Surrogate-model predictions

A magnesium-for-lanthanum substitution neighboring the fluorine interstitial in A-lanthanum(III) oxide was studied in estimated HSE, where its association energy (energy released on pairing) for Mg(La)⁰ + F(i)⁰ → (Mg(La)-F(i))⁰ equals 1 eV. The nickel interstitial neighboring an oxygen self-interstitial in monoclinic zirconium oxide [#14] was studied in estimated HSE (remark: shallow levels aren't counted), where its acceptor level (0/−1) above Ev equals 2.76 eV. Within ML-estimated HSE, a carbon-for-cadmium substitution neighboring a tellurium self-interstitial in cadmium telluride (CdTe) (remark: shallow levels aren't counted) is found to have a transition level (+2/0) above Ev of 0.7 eV. Within ML-HSE, a hafnium-for-carbon substitution neighboring a magnesium-for-carbon substitution in 4H-silicon carbide [#186] is found to have an association energy (energy released on pairing) for Hf(C)⁺² + Mg(C)⁺¹ → (Hf(C)-Mg(C))⁺³ of 1.23 eV.